Estimated by a model fitted to DFT

Crystal, Method, Remark, Result
Cu (111) [Fm-3m] deposited on SiO2 (110) [I-42d], estimated r2SCAN+rVV10, this method failed a lab check: work of separation, work of separation per unit area 1.19 J/m^2
GaAs (110) [F-43m] deposited on PbTiO3 (110) [Pm-3m], estimated r2SCAN+rVV10, -, work of separation per unit area 1.4 J/m^2
Co (110) [Fm-3m] deposited on Sc2O3 (110) [Ia-3], estimated r2SCAN+rVV10, this method failed a lab check: work of separation, work of separation per unit area 1.98 J/m^2
CuMnAs (001) [P4/nmm] deposited on WTe2 (001) [Pmn21], estimated r2SCAN+rVV10, -, work of separation per unit area 1.1 J/m^2
HfB2 (10-11) [P6/mmm] deposited on Zr2Ni (110) [I4/mcm], estimated r2SCAN+rVV10, -, work of separation per unit area 4.1 J/m^2
SrTl (110) [Pm-3m] deposited on ZrSi2 (010) [Cmcm], estimated r2SCAN+rVV10, -, work of separation per unit area 1.88 J/m^2
Cu2CdSnTe4 (001) [I-42m] deposited on PbTe (110) [Fm-3m], estimated r2SCAN+rVV10, -, work of separation per unit area 0.51 J/m^2
Pnma CaZrO3(100) on Pcca BiGaO3(001), estimated r2SCAN+rVV10, -, work of separation per unit area 1.62 J/m^2
TiAl (001) [P4/mmm] deposited on Rb2HgO2 (001) [I4/mmm], estimated r2SCAN+rVV10, this method failed a lab check: work of separation, work of separation per unit area 0.29 J/m^2
SmRh (110) [Pm-3m] deposited on Nb (110) [Im-3m], estimated r2SCAN+rVV10, -, work of separation per unit area 3.43 J/m^2
CoPt (001) [P4/mmm] deposited on TaB (010) [Cmcm], estimated r2SCAN+rVV10, -, work of separation per unit area 5.53 J/m^2
LuMg (110) [Pm-3m] deposited on Cu (111) [Fm-3m], estimated r2SCAN+rVV10, -, work of separation per unit area 3.04 J/m^2
V (110)–ScB2 (10−11) interface, estimated r2SCAN+rVV10, "this method has passed no lab check, and failed one on pairs that react", interface separation energy 4.02 J/m^2
Er (0001) [P63/mmc] deposited on IrGe4 (0001) [P3121], estimated r2SCAN+rVV10, -, work of separation per unit area 3.65 J/m^2
SrBi2Ta2O9 (100) [Cmc21] deposited on Sr2TiO4 (001) [I4/mmm], estimated r2SCAN+rVV10, -, work of separation per unit area 1.47 J/m^2
BaNbO3 (100) [Pm-3m] deposited on HfTe3 (001) [P21/m], estimated r2SCAN+rVV10, -, work of separation per unit area 1.3 J/m^2
Ir (001)–Ni2B (112) interface, estimated r2SCAN+rVV10, "this method has passed no lab check, and failed one on pairs that react", interface separation energy 4.91 J/m^2
MgSiAs2 (001) [I-42d] deposited on AlGaAs2 (001) [P-4m2] [zincblende (100)], estimated r2SCAN+rVV10, -, work of separation per unit area 1.47 J/m^2
Cd(0001) on Ta2Si(112) (CuAl2 structure), estimated r2SCAN+rVV10, "this method has passed no lab check, and failed one on pairs that react", interface separation energy 2.06 J/m^2
La2BiO2 (101) [I4/mmm] deposited on SnO2 (100) [P42/mnm], estimated r2SCAN+rVV10, this method failed a lab check: work of separation, work of separation per unit area 1.51 J/m^2
Bi2TeO6 (110) [Cmce] deposited on CaMg2N2 (10-11) [P-3m1], estimated r2SCAN+rVV10, -, work of separation per unit area 1.43 J/m^2
NiAs (10-10) [P63/mmc] deposited on Bi2Se3 (0001) [R-3m], estimated r2SCAN+rVV10, this method failed a lab check: work of separation, work of separation per unit area 0.3 J/m^2
YZn (110) [Pm-3m] deposited on Co2MnSi (110) [Fm-3m], estimated r2SCAN+rVV10, -, work of separation per unit area 3.12 J/m^2
MoO2 (010) [P21/c] deposited on HfB2 (0001) [P6/mmm], estimated r2SCAN+rVV10, -, work of separation per unit area 4.33 J/m^2
Sr3SnO (100) [Pm-3m] deposited on CaTiO3 (100) [Pnma], estimated r2SCAN+rVV10, this method failed a lab check: work of separation, work of separation per unit area 1.38 J/m^2
LaCd (110) [Pm-3m] deposited on Ti2GaN (0001) [P63/mmc], estimated r2SCAN+rVV10, -, work of separation per unit area 2.84 J/m^2
P4/mmm MnPt(001) on R-3m CdCl2(0001), estimated r2SCAN+rVV10, this method failed a lab check: work of separation, work of separation per unit area 0.63 J/m^2
TbZn (100) [Pm-3m] deposited on PbSe (100) [Fm-3m], estimated r2SCAN+rVV10, this method failed a lab check: work of separation, work of separation per unit area 2.12 J/m^2
V3Ge (111) [Pm-3n] deposited on RbLaO2 (0001) [R-3m], estimated r2SCAN+rVV10, this method failed a lab check: work of separation, work of separation per unit area 0.34 J/m^2
Cmmm BiTi8O7(010) on P21/m HfTe3(001), estimated r2SCAN+rVV10, -, work of separation per unit area 1.25 J/m^2
Ca2Ta2O7 (100) [Fd-3m] deposited on ZrO2 (100) [Pca21], estimated r2SCAN+rVV10, -, work of separation per unit area 1.79 J/m^2
Hf (0001) [P63/mmc] deposited on Cr5B3 (001) [I4/mcm], estimated r2SCAN+rVV10, -, work of separation per unit area 5.18 J/m^2